Predictions of a model fitted to DFT for known or invented materials:

Task: estimate the ML-RPBE result for a (010) slab of B3C21Ni5Tl14Zr28 (space group No. 2).
Answer: DFT-RPBE adsorption energy E_ads of Cl -0.66 eV

Q: What does ML-r²SCAN+rVV10 give for the (102) surface of Li2HgSn (space group P4/mmm)?
A: The surface energy per unit area is 0.65 J/m2.

Q: What does ML-r2SCAN give for amorphous Ge0.9N0.1:H (20 at.% H, 2.093 g/cc) (remark: a learned potential made the glass)?
A: The total dielectric constant (electronic + ionic) is 18.5.

Q: What does ML-r²SCAN, quasi-harmonic to first order give for Al3B20Sc6Ta (space group No. 164)?
A: The r²SCAN orientation-averaged coefficient of linear thermal expansion at room temperature is 6.5 10⁻⁶/K.

Q: What does ML-r²SCAN+rVV10 with HSE06 band edges give for Ta(110) on CuAlO2(01−12) (delafossite structure)?
A: The electron injection barrier is 1.77 eV.

Task: estimate the ML-r²SCAN with HSE06's shift result for amorphous Al70Hf23Ti7 oxide (remark: a learned potential made the glass; this method failed a lab check).
Answer: predicted Tauc gap energy ET 4.39 eV

Task: estimate the ML-r²SCAN+U result for a (102) slab of Cs7FrO16Pb4Zn4 (space group No. 82).
Answer: surface energy per unit area 0.46 J/m2

Q: What does ML-r²SCAN+rVV10 give for the (001) surface of ZrTi2Ga (space group P42/n)?
A: The work function Φ is 4.05 eV.

Task: estimate the ML-r2SCAN result for the (111) surface of LiSCN (space group Pnma) (from the bulk band edges).
Answer: valence band maximum below the vacuum level 6.08 eV

Q: What does ML-r2SCAN give for Ga4PtZn (space group No. 141)?
A: The predicted energy band gap is 0.00 eV.

Task: estimate the ML-r2SCAN result for Sr3Ir on amorphous HfO2 with 7 O/nm² between them (remark: a learned potential made the glass).
Answer: unrelaxed interfacial separation energy per unit area 2.80 J/m2

Task: estimate the ML-r2SCAN result for the (001) surface of CaMg3F8 (space group P1).
Answer: surface energy per unit area 0.65 J/m2